These calculated values have been blurred a little, so none is exact.

According to approximate r2SCAN+rVV10 with HSE06 band edges, the conduction offset (film less substrate) for the cubic SrTiO3(110)/tetragonal Bi2O2Se(103) heterointerface equals -0.01 eV.
Modelling diffusion of the Pd_Pt-V_Pt complex in fcc platinum (Fm-3m) with approximate r2SCAN, one finds that the solute-vacancy binding energy (positive if they attract) is -0.08 eV.
For N on P's site next to O on P's site in zinc-blende GaP (F-43m), the binding energy (positive if they attract) (N_P(0) + O_P(0) → N_P–O_P(0)) at the approximate HSE06 level of theory is 0.23 eV.
Estimated transition level above valence band (+1/0) for Fe on Ga's site next to Mg on Ga's site in beta-Ga2O3 (C2/m) (approximate r2SCAN): 0.5 eV.
The approximate HSE06 with spin–orbit coupling hole barrier from the first layer into the second for InP0.625As0.375/In0.9375Al0.0625As0.25P0.75 (substrate: InP(001)) is 0.1 eV.
With the approximate r2SCAN (Ansatz, on VASP's structure) functional, the segregation energy from the bulk for the arsenic interstitial at site 3 (4 Ti and 4 Si neighbours) in an amorphous Ti0.50Si0.50 contact layer on silicon (sample 17) works out to about -0.24 eV.
